compound  space group  functional  result
GaTi2ScN4  P2/m  ML-r²SCAN  K0 248 GPa
Tl(0001)–single-layer arsenene interface  -  ML-r2SCAN+rVV10  unrelaxed work of separation W_sep 0.5 J m⁻²